Estimated by a model fitted to DFT

Calculations on the nearest-neighbour configuration of interstitial N and Sc on the Ga sublattice in cubic GaAs with ML-estimated HSE06 (remark: shallow levels aren't counted) yield a thermodynamic 0/-1 level above the valence band of 0.64 eV.
With ML-estimated HSE06, we obtain for magnesium on the zirconium site beside lanthanum in place of one zirconium atom in HfZrO4 (Pc) (an ordered alloy) (remark: shallow levels aren't counted) a thermodynamic charge transition level (+2/+1) from the valence band of 0.4 eV.